# Surrogate-model predictions for real and hypothetical materials

compound & symmetry & theory & formation energy [eV per atom] \\
\hline
tetragonal MoRuPt₆O₁₀ & I4̄m2 & ML-r2SCAN+U & -0.82 \\
tetragonal AlNi₈AgPt₃Au₃ & P4/nmm & ML-r²SCAN & -0.10 \\
triclinic Rb₅AgO₂(CO₃) & P1 & ML-r2SCAN+rVV10 & -1.46 \\
tetragonal NiTa₂Tc₃Al & P4/mmm & ML-GGA-PBEsol & -0.41 \\
TmZr8Co2B2C6 & P2/m & ML-r²SCAN & -0.78 \\
ZrZnGa2 & P4/mmm & ML-r²SCAN & -0.51 \\
tetragonal La₇EuFe₇As₁₄Pd₈ & I4mm & ML-r²SCAN & -0.91 \\
monoclinic Lu₁₁Y₅O₂₄ & C2 & ML-r²SCAN & -3.88 \\